Properties predicted by machine learning for materials that may not exist (not simulated directly):

[ML-r²SCAN+rVV10] triclinic AgGa2Cs3Te5 (space group #2): C11 = 28 GPa
[ML-r2SCAN] monoclinic potassium dihydrogen orthovanadate (space group #4): C11 = 47 GPa
[ML-r2SCAN] W2CoRhP2 (space group Ibam): C11 = 409 GPa
[ML-r2SCAN] Mn3Ni5 (space group Cmmm): C11 = 243 GPa